Estimates for ideal, clean interfaces

Ag2SiS3 (10-1) with an ε-GaSe (0001) overlayer
functional: estimated r²SCAN+rVV10
work of separation W_sep: 0.24 J m⁻²